# A fitted model's guesses (not calculations)

* amorphous Ta53Y47 oxide: ML-r2SCAN+rVV10 (remark: a learned potential made the glass) avg. bond length 2.15 Å
* glassy Si45Te38Ge17: ML-r2SCAN+rVV10 (remark: a learned potential made the glass) avg. bond length 2.49 Å
* amorphous La65Co35 oxide: ML-r2SCAN+rVV10 (remark: a learned potential made the glass) avg. bond length 2.37 Å
* glassy Si0.56Ba0.44O1.04N0.35: ML-r2SCAN+rVV10 (remark: a learned potential made the glass) avg. bond length 2.35 Å
* glassy Ta2O5-ZrO2-HfO2 (molar ratio 29:51.6:19.4): ML-r2SCAN+rVV10 (remark: a learned potential made the glass) avg. bond length 2.06 Å
* amorphous Ta73Ge20Fe7 oxide: ML-r2SCAN+rVV10 (remark: a learned potential made the glass) avg. bond length 1.93 Å
* amorphous Al43Se38Si19: ML-r2SCAN+rVV10 (remark: a learned potential made the glass) avg. bond length 2.37 Å
* amorphous Zr58Nb31Ir11 oxide: ML-r2SCAN+rVV10 (remark: a learned potential made the glass) avg. bond length 2.09 Å
* glassy Ge49Te36S15: ML-r2SCAN+rVV10 (remark: a learned potential made the glass) avg. bond length 2.60 Å
* glassy B0.4C0.06N0.29H0.25 (mass density 1.580 g cm⁻³): ML-r2SCAN+rVV10 (remark: a learned potential made the glass) avg. bond length 1.48 Å
* glassy Te52S39As9: ML-r2SCAN+rVV10 (remark: a learned potential made the glass) avg. bond length 2.53 Å
* glassy Ti0.63Hf0.29Si0.08ON0.67: ML-r2SCAN+rVV10 (remark: a learned potential made the glass) avg. bond length 2.03 Å